formula  symmetry  theory  remark  result
Sc<sub>3</sub>Ti gate on a-SiO<sub>2</sub>  -  ML-DFT (r2SCAN)  a learned potential made the glass  unrelaxed work of separation 3.95 J/m²
VMnNiGa  F-43m, no. 216  ML-DFT (r2SCAN)  -  predicted band gap 0.00 eV